Estimated by a model fitted to DFT

crystal	functional	remark	W_sep [J/m2]
niobium nitride (10-12) [P-6m2] covered by Zr5Al3C(10-10) [P6_3/mcm]	estimated r2SCAN+rVV10	-	3.74
P6/mmm YSi2(10-10) on Pnnm CrB4(100)	estimated r2SCAN+rVV10	-	3.82
cobalt aluminate (100) [Fd-3m] covered by copper(100) [Fm-3m]	estimated r2SCAN+rVV10	this method failed a lab check: work of separation	1.57
gadolinium tantalate (001) [P2/c] covered by cadmium fluoride (110) [Fm-3m]	estimated r2SCAN+rVV10	-	1.49
tin(100)/Hf-terminated strontium hafnate (010) interface	estimated r2SCAN+rVV10	this method failed a lab check: a work of adhesion's change between two substrates	0.71
nickel(111)/ceria(111) interface	estimated r2SCAN+rVV10	this method failed a lab check: a work of adhesion's change between two substrates	1.87
chromium monoboride (010) [Cmcm] covered by TmAu(110) [Pm-3m]	estimated r2SCAN+rVV10	-	3.4
La10Si8O3(10-10) [P6/mmm] covered by tantalum(100) [Im-3m]	estimated r2SCAN+rVV10	-	2.88
ScRh3(100) [Pm-3m] covered by CoGa3(001) [P4_2/mnm]	estimated r2SCAN+rVV10	-	4.87
zirconium(0001)/TiAl-terminated Ti3AlN(001) interface	estimated r2SCAN+rVV10	this method has passed no lab check, and failed one on pairs that react	3.48
Fddd TiSi2(001) on Pmmn Cu3Sn(100)	estimated r2SCAN+rVV10	-	2.56
P63mc GaN(10-10) on P-1 CaGe2O5(010)	estimated r2SCAN+rVV10	-	1.13
Pm-3m ErMg(100) on Pca21 ZrO2(100)	estimated r2SCAN+rVV10	this method failed a lab check: work of separation	3.01
ErMg(110) [Pm-3m] covered by NbIr(110) [P4/mmm]	estimated r2SCAN+rVV10	-	3.49
Ir3Ge7(100) [Im-3m] covered by hafnium(0001) [P6_3/mmc]	estimated r2SCAN+rVV10	-	3.71
calcium sulfate (001) [Cmcm] covered by niobium arsenide (103) [I4_1md]	estimated r2SCAN+rVV10	this method failed a lab check: work of separation	0.32
Zr3Te(110) [I-4] covered by Hf2Ge(211) [I4/mcm]	estimated r2SCAN+rVV10	-	3.65
SrZn2As2(0001) [P-3m1] covered by CuMnAs(100) [P4/nmm]	estimated r2SCAN+rVV10	this method failed a lab check: work of separation	1.35
lithium chloride (100) [Fm-3m] covered by calcium oxide (100) [Fm-3m]	estimated r2SCAN+rVV10	-	0.35
aluminum antimonide (110) [F-43m] covered by PdP2O6(010) [Pmna]	estimated r2SCAN+rVV10	-	0.89
Cu3Au(111)/ruthenium dioxide (110) interface	estimated r2SCAN+rVV10	this method has passed no lab check, and failed one on pairs that react	1.7
Cmcm Hf3AlN(001) on Pbam Y4C5(010)	estimated r2SCAN+rVV10	-	3.47
lead sulfide (110) [Fm-3m] covered by lanthanum hexaboride (111) [Pm-3m]	estimated r2SCAN+rVV10	this method failed a lab check: work of separation	0.8
Fm-3m Th(111) on Pm-3m SmRh(110)	estimated r2SCAN+rVV10	-	2.66